Rough figures, taken from calculations and perturbed at random

{"formula": "α-quartz GeO2", "sg": "P3121", "case": "F on O's site next to a vacancy of Ge", "xc": "approximate hybrid DFT (HSE06)", "remark": "F_O–v_Ge(-3) may not be converged; F_O–v_Ge can rearrange into a lower defect", "transition level (−3/−1) below E_c [eV]": 0.66}
{"formula": "ZnTe", "case": "H(i)", "xc": "approximate hybrid DFT (HSE06)", "transition level (−1/+1) below E_c [eV]": 1.03}
{"formula": "baddeleyite-type HfO2", "case": "C(O)–F(O) complex", "xc": "approximate hybrid DFT (HSE06)", "remark": "C_O–F_O(+5) may not be converged", "transition level (+4/+5) below E_c [eV]": 3.26}
{"formula": "GaAs", "case": "Cu(Ga)–Si(Ga) complex", "xc": "approximate hybrid DFT (HSE06)", "acceptor level (−1/0) below E_c [eV]": 0.94}
{"formula": "alpha-quartz SiO2", "sg": "P3221", "case": "V(Si)–Li(i) complex", "xc": "approximate hybrid DFT (HSE06)", "remark": "the host may rearrange around v_Si–Li_i(0); the host may rearrange around v_Si–Li_i(-1)", "acceptor level (−1/0) below E_c [eV]": 5.56}
{"formula": "wurtzite AlN", "sg": "P63mc", "case": "Zr on Al's site next to interstitial N", "xc": "approximate hybrid DFT (HSE06)", "transition level (−2/0) below E_c [eV]": 1.28}
{"formula": "monoclinic ZrO2", "sg": "P21/c", "case": "La on Zr's site next to a vacancy of O", "xc": "approximate hybrid DFT (HSE06)", "donor level (0/+1) below E_c [eV]": 0.77}
{"formula": "InP", "case": "P(In)–Se(P) complex", "xc": "approximate hybrid DFT (HSE06)", "double donor level (+1/+2) below E_c [eV]": 1.73}
{"formula": "monoclinic ordered Hf0.5Zr0.5O2", "sg": "Pc", "case": "Si(Hf)–V(Hf) complex, compositionally ordered alloy", "xc": "approximate hybrid DFT (HSE06)", "remark": "Si_Hf–v_Hf(+1) can rearrange into a lower defect; the host may rearrange around Si_Hf–v_Hf(+1); a lower state of Si_Hf–v_Hf(+1) may be missing; the host may rearrange around Si_Hf–v_Hf(0)", "donor level (0/+1) below E_c [eV]": 5.13}
{"formula": "α-Al2O3", "case": "Ga(Al)–Ge(Al) complex", "xc": "approximate hybrid DFT (HSE06)", "remark": "some electrons of Ga_Al–Ge_Al(-3) may be the host's own", "transition level (−3/−1) below E_c [eV]": 0.52}
{"formula": "4H-SiC", "sg": "P63mc", "case": "Ge on Si's site next to a vacancy of Si", "xc": "approximate hybrid DFT (HSE06)", "remark": "Ge_Si–v_Si(0) can rearrange into a lower defect; Ge_Si–v_Si can rearrange into a lower defect", "acceptor level (−1/0) below E_c [eV]": 1.82}
{"formula": "β-Ga2O3", "case": "Mg(Ga)–Sn(Ga) complex", "xc": "approximate hybrid DFT (HSE06)", "donor level (0/+1) below E_c [eV]": 3.95}
{"formula": "Ge", "case": "N(Ge)–H(i) complex", "xc": "approximate hybrid DFT (HSE06)", "remark": "N_Ge–H_i(-1) may not be converged", "acceptor level (−1/0) below E_c [eV]": -0.28}
{"formula": "cubic C", "sg": "Fd-3m", "case": "S(C)–S(C) complex", "xc": "approximate hybrid DFT (HSE06)", "double donor level (+1/+2) below E_c [eV]": 1.84}
{"formula": "bixbyite In2O3", "case": "Hf(In)–V(O) complex", "xc": "approximate hybrid DFT (HSE06)", "double donor level (+1/+2) below E_c [eV]": -0.42}